Formula  Functional  Remark  Interlayer separation energy [J m⁻²]
bilayer AgGa2S2O6F6  ML-r²SCAN+rVV10  this method failed a lab check  0.27